Machine-learning estimates, not calculations

Pnma SrCaGe(100) on P-3m1 BaMg2Sb2(10-11) by estimated r2SCAN+rVV10 -> work of interfacial separation 0.91 J/m^2